Surrogate-model predictions

Crystal & Functional & Remark & Work of separation [J/m²] \\
\hline
Im-3m Ta(110) on Cmmm Ta5B6(010) & ML-estimated r2SCAN+rVV10 & - & 6.3 \\
YB2(11-20) covered by YPt3(100) & ML-estimated r2SCAN+rVV10 & - & 4.08 \\
Na(110) on Si-ended Mo3Si(110) (A15 structure) & ML-estimated r2SCAN+rVV10 & this method has passed no lab check, and failed one on pairs that react & 1.45 \\
Im-3m Ta(111) on P6/mmm ScB2(0001) & ML-estimated r2SCAN+rVV10 & - & 5.63 \\